Estimates, from a fitted model

Columns: ML-estimated band gap energy [eV]; ML-estimated bulk modulus B [GPa]
Ir0.4Hf0.5S0.6O1.5 | 2.17 150
La0.4Ce0.6H0.92I2 | 2.41 25
ScCl3O9 | 6.59 23
K2La2Ge2PdSe10 | 1.70 27
MgSc2O4 | 5.87 170
Fe1.9Cu0.1O3 | 2.20 200
Ag2MgSiTe4 | 1.77 41
P0.95Ga0.05 | 1.22 30
Sn0.8973Ge0.0997Se | 0.84 34
Rh2WO6 | 1.11 240
Y1.9Dy0.1S3 | 2.71 77
AlCd2Te4 | 1.86 30
Zn3GdP3 | 0.71 73
ZnCu2Si0.9Ge0.1Te4 | 1.26 55
Ag7.99Tl0.01SnSe6 | 0.80 47
CuMg3CsCl9 | 3.26 20
Mg2GeSe3.6S0.4 | 2.17 49
Cu0.47Ag0.03GeZn1.75S4 | 2.49 59
MgLi2Ge | 0.88 43
CeTeF | 1.66 69
Na2PtBr6 (disodium hexabromoplatinate) | 1.68 16
Mn3Si2B6O16 | 5.66 150
In2PbO4 | 2.86 120
BaAsH3Se3.6Sb0.4 | 2.16 20
K0.24Na3.76H3ClO3 | 5.29 22
SmBr0.06Cl0.94O | 4.86 80
AgLuRb2Cl6 (space group Fm-3m) | 5.15 26
C24H56BiI8.98Cl0.02N4 | 1.67 9
Sr0.2Pb0.8Se | 0.69 51
CdNa3F5 | 7.27 46
MnTeO4 | 2.52 120
RbMn2Br3 | 2.80 15